Values estimated by a neural network for real and hypothetical materials (not first-principles results).

We ran ML-r²SCAN on BaPdPa2O8 (P-3m1) (remark: without LO-TO splitting) and found that its maximum zone-center phonon frequency (no LO-TO splitting) is 729 cm-1. When tetragonal Mn2ZnTe6Au4 (P4/mmm) is calculated with ML-r²SCAN (remark: without LO-TO splitting), the maximum zone-center phonon frequency (no LO-TO splitting) is 194 cm-1. When Sc3S4Br (C2/m) is calculated with ML-r²SCAN (remark: without LO-TO splitting), the maximum zone-center phonon frequency (no LO-TO splitting) is 369 cm-1. When rhombohedral ordered YBiTe1.5Se0.75S0.75 (R3m) is calculated with ML-r2SCAN+rVV10 (remark: without LO-TO splitting), the maximum zone-center phonon frequency (no LO-TO splitting) is 263 cm-1. When HgAs2 (I4122) is calculated with ML-r2SCAN+rVV10 (remark: without LO-TO splitting), the maximum zone-center phonon frequency (no LO-TO splitting) is 247 cm-1. When tetragonal PtAu (P4/nmm) is calculated with ML-r²SCAN (remark: without LO-TO splitting), the maximum zone-center phonon frequency (no LO-TO splitting) is 181 cm-1. We ran ML-r2SCAN+U on trigonal Ba4SrMn2O9 (P321) (remark: without LO-TO splitting) and found that its maximum zone-center phonon frequency (no LO-TO splitting) is 655 cm-1. We ran ML-r2SCAN+rVV10 on K5Pb2S5 (C2/m) (remark: without LO-TO splitting) and found that its maximum zone-center phonon frequency (no LO-TO splitting) is 291 cm-1. We ran ML-r²SCAN on monoclinic ordered Cs2Sn0.5Si0.5Se3 (Cm) (remark: without LO-TO splitting) and found that its maximum zone-center phonon frequency (no LO-TO splitting) is 414 cm-1. When monoclinic AgZnRhF6 (P2_1) is calculated with ML-r²SCAN (remark: without LO-TO splitting), the maximum zone-center phonon frequency (no LO-TO splitting) is 552 cm-1. When tetragonal Sr2Pt3CuAl4 (P-4m2) is calculated with ML-r²SCAN (remark: without LO-TO splitting), the maximum zone-center phonon frequency (no LO-TO splitting) is 316 cm-1. We ran ML-r²SCAN on orthorhombic Na2Ho12Ga3Sb3S33 (Aea2) (remark: without LO-TO splitting) and found that its maximum zone-center phonon frequency (no LO-TO splitting) is 452 cm-1.